Estimates, from a fitted model

Columns: ML-estimated a-axis length [Å]; ML-estimated Young's modulus [GPa]; ML-estimated formation enthalpy [eV/atom]; ML-estimated shear modulus [GPa]; ML-estimated volume per atom [Å³]
Rh0.02Ir0.98 [#225] 4.46 522 0.01 218 14.14
Ba0.04CdF6Sr1.96 [#225] 6.15 83 -3.6 32.3 14.92
Ti5BaGe4 [#160] 6.6 142 -0.66 57 19.06
Ru3Pr2Sb2 [#160] 6.02 123 -0.68 46.1 21.2
SnSrTl2Te4 [#121] 8.9 28.5 -0.67 11.4 33.5
CdLa2ZnS5 [I4/mcm] 8.5 77 -1.8 30.1 22.6
YNi2Sn2 [I4/mmm] 4.29 95 -0.56 34.5 19.09
CsSbSeO6 [Fd-3m] 11.1 105 -1.4 40.4 15.67
CoInSm3S7 [#173] 9.9 76 -1.7 29.3 21.7
Se5Sn3 [#193] 4.88 38.5 -0.42 15.4 26.1
Cu3Rh2Y [#191] 4.97 166 -0.32 60 15.28
Li3KSiO4 [#88] 8.8 93 -2.6 37.8 11.22
Sm2Si2O5.95S1.05 [#76] 9.4 140 -3.3 55 14.23
ErCu9C2 [P63/mmc] 7.1 141 0.05 53 12.14
Ni0.8W0.2C2 [P63/mmc] 3.82 262 0.23 103 8.98
TbSbI2 [Fm-3m] 6.6 32.1 -1.2 12.4 35.7
CdCaSi [#189] 7.3 99 -0.43 42.4 22.6
Ti4FeTbGe2 [#166] 5.82 153 -0.60 59 17.18
GaAs0.99N0.01 [#216] 5.69 112 -0.40 46.6 22.5
ScKSe4 [#125] 6.6 44.9 -1.2 17.6 26.3
CoBiTe [P213] 6.8 127 -0.16 49.9 21.8
AlSr3O [#221] 5.16 60 -1.3 23.8 27.5
Bi2Ho2O7 [#227] 10.5 170 -2.5 66 14.10
Cu0.2Ag0.8 [#225] 4.44 93 0.04 33.8 16.02
LiIrFe6N6O2 [#225] 5.66 169 -0.46 66 10.44
Ba0.69Ca0.31TiO3 [#99] 3.98 196 -3.4 79 12.43
CuRhSb6 [#204] 9.3 87 -0.17 33.1 25.2
Ca0.46Y0.36F2.54 [#225] 7.9 60 -3.9 22.8 16.90
Mg3NCl3 [#221] 4.56 102 -1.8 41.7 17.25
Cs2TeW2.88Mo0.12O12 [#173] 7.4 66 -2.1 25.3 16.08
Pr26Si8Sb8.46As0.54 [#127] 8.8 84 -1.0 33.1 28.7
CoNi2Ga [Fm-3m] 4.79 158 -0.26 58 11.57